Surrogate-model predictions

Within ML-HSE06, As on Si's site next to interstitial Be in 4H-SiC (P63mc) is found to have a binding energy of the complex for p-type limit, E_F = E_v (> 0 is attractive) of -1.09 eV.